Estimated by a model fitted to DFT

Calculations on F on O's site next to interstitial vanadium (V, which isn't a vacancy) in monoclinic HfO2 (P21/c) with ML-predicted HSE06 (remark: shallow levels aren't counted) yield a (-1/-2) CTL above the VBM of 5.47 eV. Calculations on a substitutional germanium impurity at the silicon site adjacent to a substitutional vanadium impurity at the carbon site in 4H-silicon carbide with surrogate HSE06 yield a pairing energy for Fermi energy at the valence band edge (> 0 is attractive) of 0.21 eV.